These calculated values have been blurred a little, so none is exact.

The approximate HSE06 number for the migration barrier along [0 0 1] of Ta migration by the interstitial mechanism in Al2O3 (C2/m, θ-phase, charge +2, unpaired electrons: 1) is about 1.8 eV.
Method: approximate HSE06; property: energy barrier for three-dimensional migration; structure: diffusion of the S_Se-V_Se complex in zinc-blende ZnSe (F-43m, q = 0); value: 2.51 eV.
Here the migration energy in the (0 0 1) plane for migration of the Na interstitial in wurtzite AlN (P63mc, q = +1) (remark: r2SCAN's barrier changed by +0.40 eV from the smaller supercell to the larger, so it may not be converged in the cell's size) is given by approximate HSE06 as 1.25 eV.
Checked the approximate r2SCAN energy barrier for three-dimensional migration for migration of the S interstitial in cuprite Cu2O (Pn-3m, q = 0, unpaired electrons: 2) and got 0.86 eV.
With the approximate r2SCAN functional, the energy barrier for three-dimensional migration for migration of the Hf interstitial in zinc-blende GaAs (F-43m, q = +2, unpaired electrons: 2) (remark: The search reached its limit of time before it had tried every likely hop, so a lower path is likelier than usual; If the spin changes on the way, to 0 unpaired electrons, the barrier in r2SCAN could be as low as 0.98 eV; If the spin changes on the way, to 0 unpaired electrons, the barrier in HSE06 could be as low as 1.01 eV) works out to 1.31 eV.
We report the approximate HSE06 energy barrier for three-dimensional migration for migration of the W interstitial in anatase TiO2 (I41/amd, q = +4) as 2.0 eV.
The entry for migration of the He interstitial in cuprite Cu2O (Pn-3m, q = 0) records the approximate HSE06 energy barrier for three-dimensional migration as about 0.2 eV.
Modelling W migration by the interstitial mechanism in HfZrO4 (Pc, ordered ferroelectric, charge +2) with approximate HSE06, one finds that the migration barrier along [0 0 1] is 2.73 eV.
The migration barrier along [0 0 1] for diffusion of the Ge_Ti-V_Ti complex in rutile TiO2 (P42/mnm, q = -4), according to approximate r2SCAN, is about 1.92 eV.
Next is migration of the S interstitial in hexagonal La2O3 (P-3m1, q = +2), where approximate r2SCAN puts the migration energy in the (0 0 1) plane at about 0.8 eV.
Q: What is the approximate r2SCAN energy barrier for three-dimensional migration for diffusion of the Al_Ti-V_Ti complex in rutile TiO2 (P42/mnm, q = -5) (remark: The guest and the vacancy have formal charges of one sign, so they may repel, and be kept together only by the definition)? A: about 1.9 eV.
Going by approximate r2SCAN, the energy barrier for three-dimensional migration for migration of the Fe interstitial in bixbyite Sc2O3 (Ia-3, q = +1, unpaired electrons: 3) should be 1.4 eV.
For diffusion of the Ru_Ti-V_Ti complex in C54 TiSi2 (Fddd), the migration barrier along [0 1 1] expected from approximate r2SCAN is 4.66 eV.
